Estimates from a network trained on simulations for real and hypothetical materials.

When a H interstitial defect in pentasulfur hexanitride (C2/c, No. 15) is calculated with ML-r²SCAN+rVV10, against HSE06's band edges, the defect's deepest level, from the nearer band edge is 1.32 eV.